Estimates, from a fitted model

# ML-estimated in-plane lattice constant [Å]; ML-estimated bulk modulus [GPa]
DySbS₄ [I4₁/acd], 8.78 51
Nd3InNiO7 [P63], 7.82 147
MgGa₂Ge₂ [P3̄m1], 4.141 59
Pb₀.₄Ca₀.₃Ba₀.₀₁₅Sr₀.₂₈₅MoO₄ [I4₁/a], 5.357 73
Mn₀.₇₅₂Co₀.₁₈₈Si₀.₈₂As₂.₀₂Te₅ [P3̄m1], 4.746 34.3
lutetium ruthenium oxide (Lu₆RuO₁₂) [R3̄], 9.85 161
FeH3C2O5 [I-42d], 9.92 33.9
sodium cerium arsenide (Na₂CeAs₂) [P3̄m1], 4.665 39.1
YbCuSb [P63/mmc], 4.443 64
CaSiS2 [I-42d], 7.84 47.8
lithium iron chloride (LiFe₂Cl₆) [P4₂nm], 5.983 22.2
Er₃CoGa₀.₃La₀.₇S₇ [P6₃], 10.25 75
Y4MnZn6Ge6 [Im-3m], 7.99 86
TaFeVSn intermetallic [Pm3̄n], 5.814 169
NdMnPd intermetallic [P6̄2m], 7.38 73
Li2Ge5Ru3 [P4/mnc], 6.89 124